Surrogate-model predictions

A defect pair of C-site F and C-site Bi in 3C-silicon carbide was studied in surrogate hybrid DFT (HSE06), where its complex binding energy (> 0 is attractive) for (Bi_C–F_C) (q = +1) formed from Bi_C (q = 0) + F_C (q = +1) equals 1.57 eV.
A defect pair of an interstitial Na atom and S-site C in 2H-tungsten disulfide was studied in surrogate hybrid DFT (HSE06), where its complex binding energy (> 0 is attractive) for (C_S–Naᵢ) (q = -1) formed from C_S (q = -2) + Naᵢ (q = +1) equals 1.58 eV.
As on C's site next to Cl on C's site in C (Fd-3m) was studied in surrogate hybrid DFT (HSE06), where its complex binding energy (> 0 is attractive) for (As_C–Cl_C) (q = -2) formed from As_C (q = 0) + Cl_C (q = -2) equals 5.17 eV.
Within surrogate hybrid DFT (HSE06), a defect pair of Ga-site Mo and Ga-site Be in hexagonal gallium nitride is found to have a complex binding energy (> 0 is attractive) for (Be_Ga–Mo_Ga) (q = -1) formed from Be_Ga (q = -1) + Mo_Ga (q = 0) of 0.13 eV.
A defect pair of Ga-site Mg and Ga-site Hf in cubic gallium arsenide was studied in ML-estimated hybrid DFT (HSE06), where its complex binding energy (> 0 is attractive) for neutral defects equals 1.66 eV.
N on O's site next to Ta on Ga's site in beta-Ga2O3 (C2/m) was studied in ML-predicted hybrid DFT (HSE06), where its complex binding energy (> 0 is attractive) for (N_O–Ta_Ga) (q = +3) formed from N_O (q = +1) + Ta_Ga (q = +2) equals -0.82 eV.
Bi on Ge's site next to interstitial Cr in diamond-cubic Ge (Fd-3m) was studied in ML-predicted hybrid DFT (HSE06), where its complex binding energy (> 0 is attractive) for (Bi_Ge–Crᵢ) (q = 0) formed from Bi_Ge (q = +1) + Crᵢ (q = 0) + e⁻ equals 0.21 eV.
A defect pair of an interstitial Fe atom and Zn-site As in wurtzite zinc oxide was studied in ML-predicted hybrid DFT (HSE06), where its complex binding energy (> 0 is attractive) for (As_Zn–Feᵢ) (q = +5) formed from As_Zn (q = +3) + Feᵢ (q = +2) equals -2.27 eV.
Within ML-estimated hybrid DFT (HSE06), Ca on Hf's site next to Y on Hf's site in HfZrO4 (Pc) (an ordered alloy) is found to have a complex binding energy (> 0 is attractive) for Fermi level at the conduction band minimum of -0.32 eV.
A defect pair of In-site Sc and In-site K in bixbyite indium oxide (Ia3̄, cubic) was studied in surrogate hybrid DFT (HSE06), where its complex binding energy (> 0 is attractive) for Fermi level at the host's own trapped hole's level equals 0.2 eV.
Within ML-estimated hybrid DFT (HSE06), a defect pair of O-site N and O-site I in cubic yttrium oxide (Ia3̄, cubic) is found to have a complex binding energy (> 0 is attractive) for (I_O–N_O) (q = +4) formed from I_O (q = +1) + N_O (q = +3) of 0.3 eV.
Within ML-hybrid DFT (HSE06), a defect pair of Ce-site In and O-site C in fluorite ceria is found to have a complex binding energy (> 0 is attractive) for (C_O–In_Ce) (q = -3) formed from C_O (q = -2) + In_Ce (q = -1) of 0.44 eV.
A defect pair of Hf-site W and Hf-site K in polar orthorhombic hafnium oxide (Pca2₁, orthorhombic) was studied in ML-predicted hybrid DFT (HSE06), where its complex binding energy (> 0 is attractive) for (K_Hf–W_Hf) (q = -2) formed from K_Hf (q = -3) + W_Hf (q = +1) equals 0.95 eV.
Within ML-estimated hybrid DFT (HSE06), a defect pair of an interstitial F atom and Zn-site Mg in sphalerite zinc selenide is found to have a complex binding energy (> 0 is attractive) for Fermi level in the middle of the gap of 0.28 eV.
Within ML-estimated hybrid DFT (HSE06), a defect pair of an interstitial Li atom and S-site N in sphalerite (zinc sulfide) is found to have a complex binding energy (> 0 is attractive) for neutral defects of 3.97 eV.
Within ML-predicted hybrid DFT (HSE06), Si on W's site next to interstitial O in 2H-WSe2 (P63/mmc) is found to have a complex binding energy (> 0 is attractive) for (Si_W–Oᵢ) (q = -1) formed from Si_W (q = -1) + Oᵢ (q = 0) of 0.51 eV.